Neural-network predictions for real and hypothetical materials:

Calculations on monoclinic NaPbMnCl6 in C2 with ML-r²SCAN+U+rVV10 yield an E_form of -1.45 eV atom⁻¹.
Calculations on amorphous Si61Sc16Sr15La8 oxynitride with 12% N with ML-r²SCAN (remark: a learned potential made the glass) yield a predicted electronic gap counting tail states of 3.71 eV.
With ML-RPBE, we obtain for the (110) surface of Ta2Se5 in Fm-3m a RPBE adsorption energy of OH of 0.33 eV.
Calculations on the (11-3) surface of monoclinic CdTeS2 in P2_1/c with ML-r²SCAN+rVV10 yield an ionization energy of 5.48 eV.